Estimated by a model fitted to DFT

crystal & symmetry & case & functional & binding energy (positive if they attract) (between neutral defects) [eV] \\
\hline
monoclinic HfO2 & P21/c & Ag on Hf's site next to Ta on Hf's site & surrogate hybrid DFT (HSE06) & 4.06 \\